F4GeSr (P4/nmm) by ML-r²SCAN -> low-frequency dielectric constant 15.1
I4O2Rb2U (C2/m) by ML-r2SCAN and r2SCAN+rVV10 -> low-frequency dielectric constant 6.9
FeMg3O4 (Fmmm) by ML-r2SCAN+U and HSE06 -> low-frequency dielectric constant 11.6
cesium strontium iodide (Pnma) by ML-r2SCAN and r2SCAN+rVV10 -> low-frequency dielectric constant 6.48
Al7As4CdNa3S7 (C2/c) by ML-r²SCAN -> low-frequency dielectric constant 10.2
MnO8Ta2Zn (C2) by ML-r2SCAN+U -> low-frequency dielectric constant 28.9
Na3Se4 (Pm) by ML-r2SCAN and r2SCAN+rVV10 -> low-frequency dielectric constant 10.6
CaMg2ZnO4 (P3m1) by ML-r²SCAN -> low-frequency dielectric constant 9.1
ScAlCO (P-3m1) by ML-r²SCAN -> low-frequency dielectric constant 20.8
AlGa2O8PRb2 (P-1) by ML-r2SCAN0 -> low-frequency dielectric constant 6.42
ordered BaSe0.25S0.75 (Cmmm) by ML-r2SCAN and r2SCAN+rVV10 -> low-frequency dielectric constant 12.8
MgNaO2Rb (Cmc21) by ML-r²SCAN -> low-frequency dielectric constant 8.7
Ag2HgSiS4 (I-42m) by ML-r2SCAN and r2SCAN+rVV10 -> low-frequency dielectric constant 12.5
Li3PH10C10S5O (R3m) by ML-r²SCAN -> low-frequency dielectric constant 4.33
BaCdLa2S5 (I4/mcm) by ML-r²SCAN -> low-frequency dielectric constant 23.5
arsenic trisulfide (Pnma) by ML-r2SCAN and r2SCAN+rVV10 -> low-frequency dielectric constant 73
GeNa2RaTe4 (I-42m) by ML-HSE -> low-frequency dielectric constant 11.4
F6Rb2V (Fm-3) by ML-r2SCAN+U and HSE06 -> low-frequency dielectric constant 6.04
CrNdOTe (P4/nmm) by ML-r2SCAN and r2SCAN+rVV10 -> low-frequency dielectric constant 17.3
CrP2S6Sc (P2/c) by ML-r2SCAN+rVV10 and PBEsol+U -> low-frequency dielectric constant 10.2
AgGaSeTe (I212121) by ML-r²SCAN -> low-frequency dielectric constant 11.6
NH4Sm(C2O4)(SO4)·H2O (P21/c) by ML-r2SCAN and r2SCAN+rVV10 -> low-frequency dielectric constant 6.33
F12KNb2 (P-1) by ML-r2SCAN+rVV10 and HSE06 -> low-frequency dielectric constant 6.04
HoNb3Ag3ClO13 (P21/m) by ML-r2SCAN and HSE06 -> low-frequency dielectric constant 33.1
Li2SnSe3 (Cc) by ML-r2SCANh -> low-frequency dielectric constant 7.8
Cu2MgMn4O24P6 (C2) by ML-r²SCAN -> low-frequency dielectric constant 10.6
Al3AsS3 (F-43m) by ML-r2SCAN and r2SCAN+rVV10 -> low-frequency dielectric constant 8.6
ordered BeTe0.5Se0.5 (P-4m2) by ML-r²SCAN -> low-frequency dielectric constant 8.0
InIrLiNb (F-43m) by ML-r²SCAN -> low-frequency dielectric constant 40.0
V2Si5Mo2O15 (Fddd) by ML-r2SCAN+U and HSE06 -> low-frequency dielectric constant 6.6
Nb2Al2CO6 (C2/c) by ML-r²SCAN -> low-frequency dielectric constant 13.7
SrMn(GeO3)2 (R-3) by ML-r2SCAN+U, with HSE06's ε∞ -> low-frequency dielectric constant 10.9